Estimates, from a fitted model

For each compound: ML-estimated atomic volume Ω [Å³]; ML-estimated θ_D [K]; ML-estimated formation enthalpy [eV/atom]; ML-estimated thermal conductivity [W/(m K)]
SiH6C2ClOF3 | 12.44, 210, -1.23, 1.48
Ce2P3Sb4 | 24.9, 240, -0.76, 3.94
LuSc3I3Br9 | 33.5, 140, -1.86, 0.90
Mn4V4H12SiO22 | 10.18, 420, -1.85, 1.77
SrCaYBiS6 | 24.1, 270, -1.67, 0.85
ZrPdGe | 16.92, 380, -0.94, 5.6
ScOCl | 17.89, 360, -3.34, 8.3
K2BiNi4O8 | 12.80, 360, -1.34, 3.19
Ca2CdScO5 | 13.71, 450, -2.98, 2.94
NaGdTe2O8 | 13.11, 360, -1.91, 2.58
La5Pt3 | 27.8, 150, -0.96, 2.85
Na3Cr2SbO6 | 11.44, 510, -2.07, 2.67
LiGe0.01Si1.99BH2O7 | 9.94, 590, -2.51, 2.19
MgHg1.25Cd0.75Te3 (space group Cmc2_1) | 33.1, 150, -0.52, 0.65
RuI2O | 24.5, 170, -0.56, 2.66
C20H16Cl4AlS8Sb8 | 16.35, 200, -0.01, 1.81
CsLiH12Se3N4 | 13.50, 230, -0.39, 1.08
CaSe4Yb2 (space group Pnma) | 26.2, 210, -2.03, 1.53
CaCu2 (space group Fd-3m) | 18.01, 270, -0.13, 77
LaPt2P2 | 17.45, 280, -1.11, 14.0
YAg3 | 20.0, 220, -0.23, 42.3
Yb2Mo4O11 (space group C2/c) | 11.87, 430, -2.56, 5.1
MgZr2P2O10 | 12.08, 590, -3.22, 3.99
Pd11Pb3C8 | 13.97, 240, 0.14, 17.0
Ga2RhLi4Cl7O4 | 17.78, 260, -1.74, 1.93
Gd(RuSb3)4 | 23.2, 260, -0.35, 2.56
Eu3TaP3O | 22.8, 250, -1.77, 1.89
Sr3Ga12H2C2S23 | 21.3, 270, -0.98, 0.99
BaMgTeO | 25.5, 220, -2.25, 2.39
Cl2H3IrO2Tl3 | 18.94, 140, -0.86, 0.62
SrErNiH4 | 12.37, 360, -0.58, 10.3
SrLaRbTe3 | 39.5, 160, -1.72, 1.16